Estimates for ideal, clean interfaces

ML-r2SCAN+rVV10 gives Al3Sc(111) on TaN-ended Ta2N(10−11) (ε-Fe2N structure) (remark: this method has passed no lab check, and failed one on pairs that react) a work of interfacial separation per unit area of 2.52 J/m².
ML-r2SCAN+rVV10 gives Cu(110) [Fm$\bar{3}$m] with a Ni$_{2}$Si(001) [Pnma] overlayer an interface separation energy of 4.2 J/m².